| crystal | method | remark | work of separation [J/m²] |
|---|---|---|---|
| La2BiO2(101) deposited on YPO4(100) | ML-r2SCAN+rVV10 | this method failed a lab check | 0.90 |